Values estimated by a neural network.

| Crystal | Symmetry | Functional | CBM effective mass [m₀] |
|---|---|---|---|
| terbium iron oxide (Tb₄Fe₂O₉) | P2₁/c, no. 14 | ML-r2SCAN meta-GGA | 25.8 |
| magnesium thorium nitride (MgThN₂) | C2, no. 5 | ML-HSE06 with spin-orbit coupling where it matters, over all directions | 0.67 |